Machine-learning estimates, not calculations

When V(100) (Im-3m) on Cu₂ZnSnS₄(100) (I-4) is calculated with ML-r2SCAN+rVV10 (remark: this method failed a lab check: work of separation), the work of separation is 3.69 J/m². We ran ML-r2SCAN+rVV10 on MgCu₂(110) (Fd-3m) on Ni₃S₂(01-12) (R32) and found that its work of separation is 3 J/m². We ran ML-r2SCAN+rVV10 on SiC₂N₄(100) (Pn-3m) on CsHgF₃(100) (Pm-3m) and found that its work of separation is 0.6 J/m². When Nb₃Ge(100) (Pm-3n) on Ni₅Ge₃(110) (C2) is calculated with ML-r2SCAN+rVV10, the work of separation is 3.86 J/m². When CoGe₂(111) (Cmce) on Cu(100) (Fm-3m) is calculated with ML-r2SCAN+rVV10, the work of separation is 2.55 J/m². When P63/mmc Co(10-11) on P21/m Ta2Se3(10-1) is calculated with ML-r2SCAN+rVV10, the work of separation is 1.55 J/m². We ran ML-r2SCAN+rVV10 on SnSe₂(0001) (P-3m1) on HfO₂(001) (P4₂/nmc) and found that its work of separation is 0.27 J/m². We ran ML-r2SCAN+rVV10 on RuAl(111) (Pm-3m) on Pt(100) (Fm-3m) and found that its work of separation is 4.95 J/m². When TiAl₃(001) (I4/mmm) on Nb₅N₆(10-10) (P6₃/mcm) is calculated with ML-r2SCAN+rVV10, the work of separation is 4.06 J/m². When TaRu(101) (P4/mmm) on BaHI(001) (P4/nmm) is calculated with ML-r2SCAN+rVV10 (remark: this method failed a lab check: work of separation), the work of separation is 0.7 J/m². When Nb₃Si(100) (P4₂/n) on HfSiS(001) (P4/nmm) is calculated with ML-r2SCAN+rVV10, the work of separation is 2 J/m². When Fd-3m YIr2(100) on Fm-3m InTe(110) is calculated with ML-r2SCAN+rVV10, the work of separation is 2.02 J/m². We ran ML-r2SCAN+rVV10 on the zinc blende-type SiC(110)–Cr(110) interface (remark: this method failed its lab check) and found that its work of separation is 3.85 J/m². We ran ML-r2SCAN+rVV10 on Zn₂PN₃(100) (Cmc2₁) on K₂Pt(110) (Fm-3m) and found that its work of separation is 0.99 J/m². We ran ML-r2SCAN+rVV10 on the Pd-ended PdCoO₂(0001)–Al(111) interface (remark: this method has passed no lab check, and failed one on pairs that react) and found that its work of separation is 5.27 J/m². When ZrGe₂(010) (Cmcm) on Ni₃Si(100) (Pm-3m) is calculated with ML-r2SCAN+rVV10, the work of separation is 4.34 J/m².